Surrogate-model predictions

ML-estimated HSE06 gives a defect pair of an indium substitutional on silicon and a hydrogen interstitial in beta-trisilicon tetranitride in P63/m (remark: shallow levels aren't counted) a (2-/0) CTL above the VBM of 4 eV.
estimated HSE06 predicts that a defect pair of a tin substitutional on carbon and a carbon self-interstitial in 4H-carborundum in P63mc (remark: shallow levels aren't counted) has a (+/2+) CTL above the VBM of 1.37 eV.
ML-estimated HSE06 gives Y on In's site next to a vacancy of P in zinc-blende InP in F-43m (remark: shallow levels aren't counted) a (+/3+) CTL above the VBM of 0.16 eV.
surrogate HSE06 predicts that a defect pair of a carbon substitutional on nitrogen and a titanium substitutional on boron in h-boron nitride (remark: shallow levels aren't counted) has an acceptor ionization energy (-/0) of 4.53 eV.
ML-HSE06 predicts that In on W's site next to Si on W's site in 2H-WSe2 in P63/mmc (remark: shallow levels aren't counted) has a (2-/-) CTL above the VBM of 0.62 eV.
estimated HSE06 predicts that Ca on Ga's site next to P on As's site in CuAu-I ordered InGaAs2 in P-4m2 (an ordered alloy) (remark: shallow levels aren't counted) has an acceptor ionization energy (-/0) of 0.06 eV.
ML-predicted HSE06 predicts that a defect pair of a rhenium substitutional on hafnium and a nickel interstitial in polar orthorhombic hafnium dioxide in Pca21 (remark: shallow levels aren't counted) has a (3+/4+) CTL above the VBM of 1.91 eV.
ML-estimated HSE06 predicts that a defect pair of a phosphorus substitutional on nitrogen and a hydrogen interstitial in w-aluminium nitride (remark: shallow levels aren't counted) has a (+/3+) CTL above the VBM of 0.1 eV.